Calculated results with some random noise added

Interstitial carbon (C<sub>i</sub>) diffusion in titanium dioxide (TiO<sub>2</sub>) (I4<sub>1</sub>/amd, No. 141) (anatase, +4 charge state) was studied in approximate r2SCAN, where its three-dimensional migration energy equals 1.59 eV.